Estimated by a model fitted to DFT

Hf(0001) in contact with γ-LiAlO2-structured LiAlO2(100) / ML-estimated r2SCAN+rVV10 (remark: this method failed a lab check: a work of adhesion's change between two substrates) / ideal work of separation 0.89 J/m²